Estimates from a network trained on simulations for possibly hypothetical materials (not calculations).

We ran ML-r2SCAN+rVV10 on the CoSi2 (110)/1L GeS junction and found that its work of adhesion W_adh for rigid separation is 1.8 J/m².